Approximate values from a learned model for real and hypothetical materials (not calculations).

* iron aluminum molybdenum oxide (FeAlMoO6) in P-31c: ML-r²SCAN+U effective mass of electrons 2.08 mₑ
* strontium cerium copper oxide (SrCeCu2O4) in C2/m: ML-r²SCAN+U+rVV10 effective mass of electrons 27.0 mₑ